compound  symmetry  theory  remark  result
B2 S5 Sr2  P1  ML-DFT-HSE06  -  high-frequency dielectric constant 3.97
Si₀.₄₅Mg₀.₃₅Al₀.₂O₁.₅₅ glass  -  ML-DFT-r2SCAN  a learned potential made the glass  formation energy per atom -2.97 eV atom⁻¹